Machine-learning estimates, not calculations

When a film of TiO2 (112) (I41/amd) on CuBSe2 (101) is calculated with ML-r2SCAN+rVV10, the ideal work of separation (W_sep) is 0.49 J/m^2.
When the ε-TaN-structured TaN (11−20)/Pt (111) interface is calculated with ML-r2SCAN+rVV10 (remark: this method has passed no lab check, and failed one on pairs that react), the separation work is 2.22 J/m^2.
We ran ML-r2SCAN+rVV10 on a film of Cu2CdSnS4 (001) on orthorhombic BaTiO3 (010) and found that its ideal work of separation (W_sep) is 0.56 J/m^2.
We ran ML-r2SCAN+rVV10 on I4/mmm TiAl3(001) on P42/n Zr3Si(100) and found that its ideal work of separation (W_sep) is 3.3 J/m^2.
We ran ML-r2SCAN+rVV10 on a film of Li2S (111) on BaCu4S3 (010) and found that its ideal work of separation (W_sep) is 0.54 J/m^2.
When a film of ScB12 (111) on Mg4Nb2O9 (0001) is calculated with ML-r2SCAN+rVV10 (remark: this method failed a lab check: work of separation), the ideal work of separation (W_sep) is 1.28 J/m^2.
We ran ML-r2SCAN+rVV10 on Hf(0001) on Ta2Si(112) (CuAl2 structure) (remark: this method has passed no lab check, and failed one on pairs that react) and found that its separation work is 4.31 J/m^2.
When a film of Co2Si (101) on K2PtCl4 (100) is calculated with ML-r2SCAN+rVV10 (remark: this method failed a lab check: work of separation), the ideal work of separation (W_sep) is 0.4 J/m^2.